Estimated by a model fitted to DFT

Pnma BaCO3(101) covered by Pm-3m LaSn3(100)
functional: ML-r²SCAN+rVV10
remark: this method failed a lab check: work of separation
work of interfacial separation: 0.71 J m⁻²

P-4m2 CdZnTe2(001) [zincblende (100)] covered by Fm-3m CsF(100)
functional: ML-r²SCAN+rVV10
work of interfacial separation: 0.32 J m⁻²

Pm-3m MgAu(111) on Pm-3m PrHg(111)
functional: ML-r²SCAN+rVV10
work of interfacial separation: 2.19 J m⁻²

Pm-3m YbIn(100) covered by P6/mmm YbSi2(10-11)
functional: ML-r²SCAN+rVV10
work of interfacial separation: 1.68 J m⁻²